Machine-learning estimates, not calculations

Formula; Space group; Case; Functional; Remark; Result
theta-alumina; -; defect pair of an Al vacancy and Cu at an interstitial site; ML-DFT-HSE06; shallow levels aren't counted; E(-1/-2) - E_VBM 3.1 eV
zinc-blende ZnTe; F-43m, No. 216; Zn-vacancy-assisted migration of Zn-site C, q = 0; ML-estimated DFT-HSE06; -; migration barrier 2.32 eV
zinc-blende gallium antimonide; F-43m, No. 216; Mn diffusing interstitially, q = +3; ML-predicted DFT-r2SCAN; -; migration barrier 0.84 eV
c-indium oxide; -; defect pair of As substituting for O and O on the In site; surrogate DFT-HSE06; shallow levels aren't counted; E_CBM - E(0/-1) 0.07 eV
HfO2; Pca21; Cd migration by the interstitial mechanism, polar orthorhombic, charge +2; ML-predicted DFT-r2SCAN; -; migration barrier 1.61 eV
cassiterite (tin dioxide); -; defect pair of Ca substituting for Sn and Sb substituting for Sn; ML-DFT-HSE06; shallow levels aren't counted; E_CBM - E(0/-1) 1.96 eV
hexagonal germanium dioxide; -; defect pair of Nb substituting for Ge and Li at an interstitial site; ML-estimated DFT-HSE06; -; pair binding energy (isolated defects minus complex) for Nb(Ge)^0 + Li(i)^0 ⇌ (Nb(Ge)-Li(i))^0 1.41 eV
molybdenite (molybdenum disulfide); P63/mmc, No. 194; defect pair of Cu substituting for Mo and Zn substituting for Mo; ML-DFT-HSE06; -; pair binding energy (isolated defects minus complex) for neutral pair from neutral constituents 0.89 eV
wurtzite zinc oxide; P63mc, No. 186; defect pair of Li at an interstitial site and Mn at an interstitial site; estimated DFT-HSE06; shallow levels aren't counted; E_CBM - E(+4/+3) 2.3 eV
hcp ruthenium; P63/mmc, No. 194; Ru-vacancy-assisted migration of Ru-site Ba; surrogate DFT-r2SCAN; -; migration barrier 2.77 eV
h-BN; P63/mmc; Be on B's site next to Ge on B's site; ML-DFT-HSE06; -; pair binding energy (isolated defects minus complex) for neutral pair from neutral constituents 3.82 eV
orthorhombic nickel monosilicide; Pnma, No. 62; Si-vacancy-assisted migration of Si-site Ga; ML-estimated DFT-r2SCAN; -; migration barrier 1.62 eV
3C-silicon carbide; -; defect pair of B substituting for Si and Be substituting for Si; ML-predicted DFT-HSE06; shallow levels aren't counted; E(-2/-3) - E_VBM 2.05 eV
zinc-blende gallium arsenide; F-43m, No. 216; defect pair of Mn substituting for Ga and Cu at an interstitial site; ML-predicted DFT-HSE06; -; pair binding energy (isolated defects minus complex) for Mn(Ga)^-1 + Cu(i)^+1 ⇌ (Mn(Ga)-Cu(i))^0 0.64 eV
diamond-cubic carbon; Fd-3m, No. 227; C-vacancy-assisted migration of C-site Ga, q = +1; estimated DFT-HSE06; -; migration barrier 9.44 eV
zinc-blende indium phosphide; -; defect pair of As substituting for In and As substituting for P; surrogate DFT-HSE06; shallow levels aren't counted; E(+1/0) - E_VBM 0.67 eV
wurtzite gallium nitride; -; defect pair of Ta substituting for Ga and a Ga self-interstitial; ML-DFT-HSE06; shallow levels aren't counted; E(+5/+3) - E_VBM 0.92 eV
zinc-blende SiGe; -; defect pair of Ag substituting for Si and N substituting for Si, ordered alloy structure; ML-predicted DFT-HSE06; shallow levels aren't counted; E(0/-1) - E_VBM 0.5 eV
ceria (CeO2); -; defect pair of Zn substituting for Ce and Be at an interstitial site; ML-predicted DFT-HSE06; shallow levels aren't counted; E(+1/0) - E_VBM 0.73 eV
Si2N2O; Cmc21; C on Si's site next to Sr on Si's site; ML-estimated DFT-HSE06; shallow levels aren't counted; E(0/-1) - E_VBM 1.93 eV
tetragonal zirconia; P42/nmc, No. 137; Te diffusing interstitially, q = +6; ML-DFT-r2SCAN; -; migration barrier 3.17 eV
α-quartz silica; -; defect pair of Ge substituting for Si and Cu at an interstitial site; estimated DFT-HSE06; -; pair binding energy (isolated defects minus complex) for p-type limit, E_F = E_v 0.04 eV
2H-tungsten diselenide; -; defect pair of Mo substituting for W and Mn at an interstitial site; ML-estimated DFT-HSE06; -; pair binding energy (isolated defects minus complex) for neutral pair from neutral constituents 0.05 eV
silicon-I; -; defect pair of Ag at a substitutional site and N at an interstitial site; ML-estimated DFT-HSE06; shallow levels aren't counted; E(+1/0) - E_VBM 0.21 eV